Output of a DFT surrogate for materials that may not exist.

ML-hybrid DFT (HSE06) predicts that C15H21BrO [P21] has a predicted E_gap of 4.9 eV. ML-hybrid DFT (HSE06) gives Ca2B5O9Cl·H2O [P1] a predicted E_gap of 7.1 eV. ML-hybrid DFT (HSE06) gives Sr2Pt2O7 [Fd-3m] a predicted E_gap of 0.0 eV. ML-hybrid DFT (HSE06) gives HfNb2S9 [P21/m] a predicted E_gap of 0.6 eV.